# Estimates from a network trained on simulations for known or invented materials

## Ti3V3Ge5 (C2/m), (100) surface
an ML model of the study of adsorption in HSE06+D4 (starting from r2SCAN's structures) results
OH adsorption energy (HSE06+D4): -2.0 eV

## non-crystalline Hf0.77Si0.23OxNy (N/(N+O) = 0.6)
ML-r2SCAN with HSE06's shift results
remark: a learned potential made the glass; this method failed a lab check
predicted Tauc gap: 3.3 eV